| formula | symmetry | system | method | remark | result |
|---|---|---|---|---|---|
| amorphous Ta₀.₄₉Zr₀.₄₂Hf₀.₀₉O₂.₂₅ | - | - | ML-r2SCAN+rVV10 | a learned potential made the glass | density 7.09 g/cm³ |
| Ba₃YPd₂O₉ | P3̄m1, no. 164 | - | ML-r2SCAN | - | energy of formation -2.15 eV/atom |
| amorphous SiO2/HfO2 with an oxide layer of 75% Ac and 25% Mo | - | - | ML-r2SCAN | a learned potential made the glass; this method failed a lab check; the HfO2 is largely crystalline | threshold shift -0.528 V |
| PrZn4B | P6/mmm | (21-30) surface | ML-RPBE | - | adsorption energy of OH by RPBE -1.27 eV |
| amorphous Al67Lu33 oxide | - | - | ML-r2SCAN+rVV10 | a learned potential made the glass | density 5.47 g/cm³ |
| BaBi₇O | P3̄m1, no. 164 | (0001)-oriented surface | ML-r2SCAN | - | surface energy 0.17 J/m2 |
| Ca₁₆HfSi₁₅O₄₈ | P1, no. 1 | - | ML-r2SCAN | - | predicted band gap 5.04 eV |
| bcc chromium(110)/NaCl-type indium monotelluride (100) interface | - | - | ML-r2SCAN+rVV10 | this method failed a lab check | work of separation 2.24 J/m² |
| TlY₃In₂ | P6₃/mmc, no. 194 | (101̄0)-oriented surface | ML-r2SCAN | - | work function 3.53 eV |
| Sr₃Al₂In₇ | C2, no. 5 | - | ML-r2SCAN | - | plasma frequency 3.66 eV |
| Mg₆Mn₈Ir₁₁ | P6₃mc, no. 186 | - | ML-r2SCAN | - | predicted band gap 0.00 eV |
| RbKAgP | P21/m | (102) surface | ML-r2SCAN+rVV10 | - | surface energy 0.43 J/m2 |
| monoclinic Ta₂Se₃(101̄)/rhombohedral RbYS₂(112̄0) interface | - | - | ML-r2SCAN+rVV10 | this method failed a lab check | work of separation 0.45 J/m² |
| hafnium silicate (100)–gallium(010) interface | - | - | ML-r2SCAN+rVV10 with HSE06 band edges | - | electron barrier 2.50 eV |
| Hf₅Se₈ | C2/m, no. 12 | - | ML-r2SCAN+rVV10 | - | plasma frequency 3.04 eV |
| Ba4Ti2Al6SO19 | Aem2 | - | ML-r2SCAN | without LO-TO splitting | top optical phonon 1050 cm-1 |
| CoMnFeO4 | P4122 | - | ML-r2SCAN+U, with HSE06's ε∞ | - | static permittivity 13.5 |
| bismuth | R3̄m, no. 166 | dilute Nb solute | ML-r2SCAN+rVV10 | - | heat of solution from its element 2.59 eV |
| Al₀.₁₈₇₅In₀.₈₁₂₅As–cadmium selenide heterointerface grown on InAs₀.₆₂₅P₀.₃₇₅(001) | - | - | ML-HSE06+SOC | this method failed a lab check | electron barrier from the first layer into the second -0.06 eV |
| body-centered cubic tantalum metal | - | dilute Zr solute | ML-r2SCAN | - | heat of solution from its element 0.67 eV |
| Y₂Zn₁₅Al₂ | R3̄m, no. 166 | - | ML-r2SCAN | - | energy of formation -0.27 eV/atom |
| Hf₀.₂Si₀.₈Te₂/Ga₂AsP | - | - | ML-r2SCAN with hybrid band edges | a learned potential made the glass; this method failed a lab check | electron barrier 0.94 eV |
| beryllium silicon nitride | Cm, no. 8 | (010)-oriented surface | ML-r2SCAN+rVV10 | - | ionization energy 6.26 eV |
| KBeAs | P6₃/mmc, no. 194 | - | ML-r2SCAN+rVV10, without spin-orbit coupling, over all directions | - | mean electron mass 0.57 m_e |